{"compound": "cubic Pb2HoAl3O8", "space_group": "No. 224", "method": "ML-r²SCAN+rVV10", "remark": "4f levels left out", "estimated band gap [eV]": 3.5}
{"compound": "tetragonal Nb8Ru23Bi", "space_group": "No. 123", "method": "ML-r2SCAN meta-GGA", "shear modulus [GPa]": 132}
{"compound": "Fe2P", "space_group": "Pnma", "system": "neutral Fe vacancy, Fe-rich", "method": "ML-r2SCAN meta-GGA", "formation energy E_f [eV]": 0.7}
{"compound": "monoclinic ScAl2As3", "space_group": "No. 9", "method": "ML-r²SCAN+rVV10", "enthalpy of formation [eV/atom]": -0.7}
{"compound": "orthorhombic Sc4As3Se", "space_group": "No. 65", "method": "ML-r2SCAN meta-GGA", "shear modulus [GPa]": 63}
{"compound": "non-crystalline Ti28.1Mg6.5Pb1.4O64", "method": "ML-r²SCAN+rVV10", "remark": "a learned potential made the glass", "mass density [g/cm³]": 4.1}
{"compound": "rhombohedral In2CsO4", "space_group": "No. 166", "method": "ML-r2SCAN meta-GGA", "enthalpy of formation [eV/atom]": -1.5}
{"compound": "orthorhombic strontium selenate", "space_group": "No. 62", "method": "ML-HSE06 hybrid DFT", "estimated band gap [eV]": 6.0}
{"compound": "orthorhombic LiBe2BS4", "space_group": "No. 31", "method": "ML-r2SCAN meta-GGA", "conduction-band effective mass [m_0]": 0.5}
{"compound": "C4H10Cl2GaN2", "space_group": "C2/c", "method": "ML-r²SCAN+rVV10 and HSE06", "low-frequency dielectric constant": 4.0}
{"compound": "rhombohedral CaRhF6", "space_group": "No. 148", "method": "ML-r2SCAN meta-GGA", "enthalpy of formation [eV/atom]": -2.7}
{"compound": "TbGa3H6N6O12", "space_group": "P2", "method": "ML-r²SCAN+rVV10", "m_h [m_0]": 7}
{"compound": "non-crystalline Si30.7Sc2.4Mg1O65.9", "method": "ML-r2SCAN meta-GGA", "remark": "a learned potential made the glass", "estimated electronic gap counting tail states [eV]": 4.8}
{"compound": "monoclinic ReTc3Ni2O16", "space_group": "No. 12", "method": "ML-r²SCAN+U", "estimated band gap [eV]": 2.8}
{"compound": "GeS2", "space_group": "Pa-3", "method": "ML-r²SCAN+rVV10", "bulk modulus K [GPa]": 85}
{"compound": "cobalt(0001)/1L-GaSe contact", "method": "ML-r²SCAN+rVV10 with HSE06 band edges", "remark": "this method failed a lab check", "Schottky barrier to the conduction band [eV]": 0.7}
{"compound": "ruthenium aluminide (110)/1L-SnSe contact", "method": "ML-r²SCAN+rVV10 with HSE06 band edges", "remark": "this method failed a lab check", "Schottky barrier to the conduction band [eV]": 0.7}
{"compound": "monoclinic Sc4PdV2", "space_group": "No. 10", "method": "ML-r2SCAN meta-GGA", "enthalpy of formation [eV/atom]": -0.2}
{"compound": "monoclinic GaCrO3", "space_group": "No. 15", "method": "ML-r2SCAN meta-GGA", "bulk modulus K [GPa]": 189}
{"compound": "hexagonal Na3Ba3Sb2As", "space_group": "No. 189", "method": "ML-r²SCANh", "remark": "without LO-TO splitting", "highest-frequency Γ mode without LO–TO splitting [1/cm]": 190}
{"compound": "TaPt3 in contact with gallium arsenide (001)", "method": "ML-r2SCAN meta-GGA", "γ_int [J/m²]": 1.0}
{"compound": "orthorhombic ruthenium diboride", "space_group": "No. 62", "system": "temperature: 300", "method": "ML-r2SCAN meta-GGA", "lattice contribution to the thermal conductivity at room temperature (directional average, single isotope per element, r2SCAN + BTE) [W/m·K]": 44}
{"compound": "hafnium(0001) coating on titanium nitride (110)", "method": "ML-r²SCAN+rVV10", "remark": "this method failed a lab check", "ideal work of separation [J/m²]": 4.1}
{"compound": "non-crystalline Ta22.6Si5.2Zn2.7O69.5", "method": "ML-r²SCAN+rVV10", "remark": "a learned potential made the glass", "mass density [g/cm³]": 6.6}